Estimates, from a fitted model

Columns: ML-estimated band gap [electron-volts]; ML-estimated average atomic volume [Å³/atom]; ML-estimated melting point [kelvins]; ML-estimated shear modulus [gigapascals]
Zr2ON2, 2.9, 12.31, 2609, 100
K9SrMg2Sb5, 1.1, 39.0, 998, 8.7
Cs2ZnGe3Se7.94S0.06, 2.3, 30.7, 924, 10.6
KBSe2O8, 4.9, 14.13, 776, 17.2
TiSO4, 3.0, 12.68, 927, 29.5
In4Sr6B14O33, 4.5, 11.34, 1579, 43.9
Na2Ga2GeO0.7S5.3, 3.4, 22.5, 1008, 15.3
Hf3Rb4Te16, 0.9, 35.9, 1049, 11.8